Crystal  Space group  Method  Remark  Result
CdS0.75Se0.25/MgS0.8125Se0.1875 on InP(001)  -  ML-HSE06 with spin–orbit coupling  this method failed a lab check  electron barrier from the first layer into the second 1.43 eV
Sr2Ca3Ni10Sb10  P-1  ML-DFT (r2SCAN)  -  plasma frequency 2.76 eV
largely disordered Ba₃Ir electrode on HfO₂  -  ML-DFT (r2SCAN)  a learned potential made the glass  unrelaxed work of separation 2.56 J/m²
(101̄0) BaMo₆Te₆ surface  P6̄  ML-r²SCAN+rVV10  -  work function 3.26 eV